| compound | space group | case | method | result |
|---|---|---|---|---|
| VZn2 | P63/mmc | - | ML-r2SCAN meta-GGA | cohesive energy per atom 2.7 eV per atom |
| BeSrAs2 | Fmm2 | - | ML-r2SCAN meta-GGA | minimum reflectance of the dip 28 % |
| Ru3Sc2 | Fdd2 | - | ML-r2SCAN meta-GGA | interconnect figure of merit ρλ 23 ×10⁻¹⁶ Ω m² |
| SnInAgMg | Cm | - | ML-r2SCAN meta-GGA | single-crystal elastic constant C12 40 GPa |
| Al15V3As2O35 | R3m | - | ML-r2SCAN meta-GGA | maximum longitudinal piezoelectric coefficient e_33* 0.3 C/m2 |
| Ti3GeP16O48 | C2/c | - | ML-r2SCAN+U | cell volume per atom 13 Å3/atom |
| AlCoNaF6 | P312 | - | ML-r2SCAN shifted to the HSE06 gap | direct optical absorption coefficient α at λ = 589 nm 0 per μm |
| Pd3Y4Si | Pmm2 | - | ML-r2SCAN meta-GGA | single-crystal elastic constant C12 78 GPa |
| Tb2CoS2O14Hf2 | P-1 | calculated at 300 K | ML-r2SCAN+U | κ_lat (c axis) 2.2 W/(m K) |
| Y2PO4 | I4/mmm | - | ML-r2SCAN meta-GGA | single-crystal elastic constant C12 92 GPa |
| V12PdPt3 | Pmmm | - | ML-r2SCAN meta-GGA | absorptive part of the interband relative permittivity at 1 eV 59 |
| Ru2RhGe3 | P212121 | - | ML-r2SCAN meta-GGA | E(lowest non-FM order) − E(FM) 4 meV per magnetic atom |